Surrogate-model predictions

| crystal | system | functional | remark | result |
|---|---|---|---|---|
| cubic GaAs | Be at a site normally held by Ga and Cr at an interstitial site on neighbouring sites | ML-estimated HSE06 | shallow levels aren't counted | +1/0 transition level relative to the CBM (downward) 0.88 eV |
| zinc-blende CdTe | Hf substituting for Cd next to Re on the Cd site | surrogate HSE06 | shallow levels aren't counted | +2/+1 level relative to the VBM 1.36 eV |